Estimates for ideal, clean interfaces

crystal	method	remark	result
tetragonal In(101) on an orthorhombic SrSn(001) substrate	ML-estimated r2SCAN+rVV10	-	ideal work of separation (W_sep) 1.1 J/m²
Im-3m Nb(100) on R-3c Ni3C(10-14)	ML-estimated r2SCAN+rVV10	-	ideal work of separation (W_sep) 5 J/m²
Pm-3m VIr3(100) on P213 CoSi(100)	ML-estimated r2SCAN+rVV10	-	ideal work of separation (W_sep) 5 J/m²
Fd-3m YNi2(100) on Immm Ti3B4(001)	ML-estimated r2SCAN+rVV10	-	ideal work of separation (W_sep) 3.3 J/m²
Sn(100)/HfO₂(001) (tetragonal zirconia type) interface	ML-estimated r2SCAN+rVV10	this method failed a lab check: a work of adhesion's change between two substrates	separation work 0.5 J/m²
cubic La(100) on a cubic AuZn(100) substrate	ML-estimated r2SCAN+rVV10	-	ideal work of separation (W_sep) 3 J/m²
hexagonal SrPd₅(112̄1) on an orthorhombic PbBr₂(001) substrate	ML-estimated r2SCAN+rVV10	this method failed a lab check: work of separation	ideal work of separation (W_sep) 1.1 J/m²
cubic ScPt(110) on a trigonal SrMg₂Sb₂(101̄1) substrate	ML-estimated r2SCAN+rVV10	this method failed a lab check: work of separation	ideal work of separation (W_sep) 1.3 J/m²
hexagonal Ru(101̄1) on a cubic ThTe(110) substrate	ML-estimated r2SCAN+rVV10	-	ideal work of separation (W_sep) 3.4 J/m²
monoclinic MoO₂(010) on a tetragonal Nb₅Si₃(101) substrate	ML-estimated r2SCAN+rVV10	-	ideal work of separation (W_sep) 2.5 J/m²
cubic Ir(111) on a tetragonal Bi₂MgO₆(101) substrate	ML-estimated r2SCAN+rVV10	this method failed a lab check: work of separation	ideal work of separation (W_sep) 3.4 J/m²
orthorhombic LaRh(001) on a cubic Cu₃NbSe₄(110) substrate	ML-estimated r2SCAN+rVV10	this method failed a lab check: work of separation	ideal work of separation (W_sep) 1.9 J/m²
tetragonal Sn(110) on a tetragonal AgGaTe₂(110) substrate	ML-estimated r2SCAN+rVV10	this method failed a lab check: work of separation	ideal work of separation (W_sep) 0.7 J/m²
cubic Ta(110) on a rhombohedral TeO₃(0001) substrate	ML-estimated r2SCAN+rVV10	this method failed a lab check: work of separation	ideal work of separation (W_sep) 7 J/m²
P63/mmc Ti(0001) on F-43m TiPtSn(100)	ML-estimated r2SCAN+rVV10	this method failed a lab check: work of separation	ideal work of separation (W_sep) 3.6 J/m²
Cmcm ZrGe2(010) on R-3m SrUO4(01-12)	ML-estimated r2SCAN+rVV10	this method failed a lab check: work of separation	ideal work of separation (W_sep) 2.2 J/m²
rhombohedral PdCoO₂(0001) on a rhombohedral LiCoO₂(0001) substrate	ML-estimated r2SCAN+rVV10	this method failed a lab check: work of separation	ideal work of separation (W_sep) 2.1 J/m²
cubic NaCl(100) on a rhombohedral RbLaS₂(101̄4) substrate	ML-estimated r2SCAN+rVV10	-	ideal work of separation (W_sep) 0.3 J/m²
cubic Al(110) on a tetragonal Sr₂Nb₅O₉(001) substrate	ML-estimated r2SCAN+rVV10	-	ideal work of separation (W_sep) 1.5 J/m²
cubic TlCl(100) on a cubic RbF(100) substrate	ML-estimated r2SCAN+rVV10	-	ideal work of separation (W_sep) 0.3 J/m²
trigonal PbSb₂O₆(101̄1) on an orthorhombic BaI₂(101) substrate	ML-estimated r2SCAN+rVV10	-	ideal work of separation (W_sep) 0.7 J/m²
V(110)/Si₃N₄(101̄0) (β-silicon nitride type) interface	ML-estimated r2SCAN+rVV10	this method failed its lab check	separation work 3.7 J/m²
tetragonal In(110) on a hexagonal Co(101̄0) substrate	ML-estimated r2SCAN+rVV10	-	ideal work of separation (W_sep) 2.4 J/m²
Fm-3m NdSe(100) on R32 Ni3Se2(10-11)	ML-estimated r2SCAN+rVV10	-	ideal work of separation (W_sep) 1.7 J/m²
tetragonal SnO₂(100) on a trigonal AgScSe₂(101̄2) substrate	ML-estimated r2SCAN+rVV10	-	ideal work of separation (W_sep) 1 J/m²
La(001)/zircon-type HfSiO₄(101) interface	ML-estimated r2SCAN+rVV10	this method failed a lab check: a work of adhesion's change between two substrates	separation work 1.8 J/m²
tetragonal V₅Si₃(100) on a cubic TbAs(100) substrate	ML-estimated r2SCAN+rVV10	-	ideal work of separation (W_sep) 2.5 J/m²
cubic Al(111) on a hexagonal K₃Sb(101̄0) substrate	ML-estimated r2SCAN+rVV10	this method failed a lab check: work of separation	ideal work of separation (W_sep) 0.5 J/m²
rhombohedral Bi₃Se₄(0001) on a tetragonal BaHBr(001) substrate	ML-estimated r2SCAN+rVV10	this method failed a lab check: work of separation	ideal work of separation (W_sep) 0.2 J/m²
rhombohedral HgIn(011̄2) on a rhombohedral Ba₂BiSbO₆(112̄0) substrate	ML-estimated r2SCAN+rVV10	this method failed a lab check: work of separation	ideal work of separation (W_sep) 0.9 J/m²
hexagonal TaB₂(101̄1) on a cubic HoMg(110) substrate	ML-estimated r2SCAN+rVV10	-	ideal work of separation (W_sep) 2.9 J/m²
cubic YP(100) on a cubic TiIr₃(110) substrate	ML-estimated r2SCAN+rVV10	-	ideal work of separation (W_sep) 3.3 J/m²